Estimates for ideal, clean interfaces

When a ZrW2 (100) [Fd-3m]/ZrB12 (100) [Fm-3m] stack is calculated with ML-estimated r²SCAN+rVV10, the work of separation is 6.13 J/m².
When a Ba2OTe (001) [P4/nmm]/RuP2 (010) [Pnnm] stack is calculated with ML-estimated r²SCAN+rVV10, the work of separation is 0.56 J/m².
We ran ML-estimated r²SCAN+rVV10 on CoAl (110) in contact with V-terminated V3Si (001) (remark: this method has passed no lab check, and failed one on pairs that react) and found that its work of separation is 3.75 J/m².
When a Ni3Sn4 (100) [C2/m]/LiTa3O8 (110) [C2/c] stack is calculated with ML-estimated r²SCAN+rVV10 (remark: this method failed a lab check: work of separation), the work of separation is 0.79 J/m².
We ran ML-estimated r²SCAN+rVV10 on Fm-3m TiN(100) on I4/m Nb4N5(100) and found that its work of separation is 1.71 J/m².
When Rh (111) in contact with TaN-terminated ε-TaN-type TaN (11−21) is calculated with ML-estimated r²SCAN+rVV10 (remark: this method has passed no lab check, and failed one on pairs that react), the work of separation is 4.08 J/m².
We ran ML-estimated r²SCAN+rVV10 on an OsP2 (010) [Pnnm]/CaZnF4 (101) [I41/a] stack and found that its work of separation is 0.94 J/m².
We ran ML-estimated r²SCAN+rVV10 on Hf (0001) in contact with Si-terminated Mo5Si3 (110) (remark: this method has passed no lab check, and failed one on pairs that react) and found that its work of separation is 3.72 J/m².
We ran ML-estimated r²SCAN+rVV10 on a MgAu (110) [Pm-3m]/InP (110) [F-43m] stack (remark: this method failed a lab check: work of separation) and found that its work of separation is 1.29 J/m².
We ran ML-estimated r²SCAN+rVV10 on a Ba2Nb5O9 (001) [P4/mmm]/SrZrO3 (101) [Pnma] stack (remark: this method failed a lab check: work of separation) and found that its work of separation is 2.6 J/m².
We ran ML-estimated r²SCAN+rVV10 on a Pt2Ge (10-11) [P-62m]/Nb3S4 (10-10) [P63/m] stack and found that its work of separation is 1.96 J/m².
When a Bi2Te3 (0001) [R-3m]/SrZn2As2 (0001) [P-3m1] stack is calculated with ML-estimated r²SCAN+rVV10, the work of separation is 0.47 J/m².